Rough figures, taken from calculations and perturbed at random

According to approximate HSE06, Al_Zr–Ga_Zr in monoclinic ZrO₂ has a binding energy (positive if they attract) (Al_Zr(0) + Ga_Zr(0) → Al_Zr–Ga_Zr(0)) of 1.8 eV.
At the approximate r2SCAN level, gallium-vacancy-assisted migration of gallium-site tin in zinc-blende GaAs (q = -2) shows a migration barrier (in all three dimensions) of 2.31 eV.